the junction between InxGa1−xAs (x = 0.4375) and InxAl1−xP (x = 0.625) (substrate: In0.375Al0.625As(001)) was studied in ML-HSE06 + spin-orbit coupling (remark: this method failed a lab check), where its hole barrier from In0.4375Ga0.5625As into In0.625Al0.375P equals 0.6 eV.
triclinic V4FeNi3Ru4O24 (space group P-1, no. 2) was studied in ML-r2SCAN+U, where its bulk modulus B0 equals 154 GPa.
a-SiO2/(Li,Pb)Ox/a-HfO2 (Li:Pb = 75:25 in the interlayer) was studied in ML-DFT-r2SCAN (remark: a learned potential made the glass; this method failed a lab check; the HfO2 is largely crystalline), where its Vth shift equals -0.99 V.
The point defect S_{F} in rhombohedral KAsF6 (space group R-3m, no. 166) was studied in ML-DFT-HSE06 (remark: further charges may be stable), where its transition level ε(1+/0) measured from the VBM equals 3.3 eV.
Within ML-DFT-r2SCAN, orthorhombic cobalt beryllium boride CoBeB (space group Pnma, no. 62) is found to have a shear modulus of 127 GPa.
Within ML-r2SCAN+rVV10 with HSE06 band edges, the point defect Sn_{Bi} in cubic Sm-Au-Bi compound Sm3Au3Bi4 (space group I-43d, no. 220) (remark: further charges may be stable; 4f levels left out) is found to have a transition level ε(0/1−) measured from the VBM of 0.0 eV.
tetragonal La-Ru-Ga compound La2Ru5Ga9 (space group I4/mmm, no. 139) was studied in ML-DFT-r2SCAN, where its ωp equals 2.1 eV.
P63/mmc Tc(0001) on P-3m1 HfSe2(0001) was studied in ML-r2SCAN+rVV10 with HSE06 band edges (remark: this method failed a lab check), where its n-type SBH equals 0.1 eV.
Within ML-DFT-PBEsol, the (011) surface of orthorhombic scandium silver boride Sc3AgB4 (space group Pmmm, no. 47) is found to have a surface formation energy of 2.1 J/m2.
Within ML-r2SCAN+rVV10 with HSE06 band edges, P-3m1 Rb2PtC2(11-20) on C2/m As2Te3(100) is found to have a hole barrier from Rb2PtC2 into As2Te3 of 0.5 eV.
Rb6Al3V7Te3W3O42 (space group P3) (at 300 K) was studied in ML-r2SCAN+U, where its phonon thermal conductivity of the isotopically pure crystal equals 1.1 W/m-K.
tetragonal Be4Sb2S (space group P-4m2, no. 115) was studied in ML-r2SCAN+rVV10, where its formation enthalpy equals -0.1 eV/atom.
Sr6AgAu (space group P6/mmm) was studied in ML-r2SCAN+rVV10, where its ωp equals 2.3 eV.
Within ML-RPBE, the (0001) surface of AgScHf2Te6 (space group P-31m) is found to have an O adsorption energy (RPBE) of 1.3 eV.
orthorhombic potassium cadmium tantalum oxide KCd2Ta3O10 (space group Ibam, no. 72) was studied in ML-DFT-HSE06, where its estimated band gap equals 4.0 eV.
Within ML-r2SCAN+rVV10, a neutral Ge vacancy in BaGe7P12 (space group R-3) (Ge-rich) is found to have a formation enthalpy of 1.6 eV.
amorphous Sc0.49Si0.35Al0.16Ox was studied in ML-DFT-r2SCAN (remark: a learned potential made the glass), where its estimated gap with tail states equals 4.3 eV.
Within ML-r2SCAN+rVV10, orthorhombic Rh-In compound Rh2In3 (space group Immm, no. 71) is found to have a bulk modulus B0 of 135 GPa.
amorphous Hf0.64Li0.27B0.09Ox was studied in ML-r2SCAN with HSE06's shift (remark: a learned potential made the glass; this method failed a lab check), where its estimated optical band gap (Tauc) equals 5.6 eV.
Within ML-r2SCAN+rVV10, amorphous Si48Ti26B17Nb9 oxynitride with 40% N (remark: a learned potential made the glass) is found to have an E_form of -2.2 eV/atom.
a hexagonal WC (10-10) contact on tetragonal ZrGeO4 (112) was studied in ML-r2SCAN+rVV10 with HSE06 band edges (remark: this method failed a lab check), where its n-type SBH equals 2.4 eV.
The point defect N_{Se} in monoclinic Mn4Te3Se (space group C2, no. 5) was studied in ML-r2SCAN+rVV10 with HSE06 band edges (remark: further charges may be stable), where its transition level ε(0/1−) measured from the VBM equals 0.1 eV.
Within ML-r2SCAN with HSE06 band edges, SiGe (100) covered by ZrIr3 (remark: this method failed a lab check) is found to have an n-type SBH of 0.6 eV.
amorphous Si82Mg18 oxynitride with 7% N was studied in an ML model of a learned potential, where its density ρ equals 2.4 g/cm^3.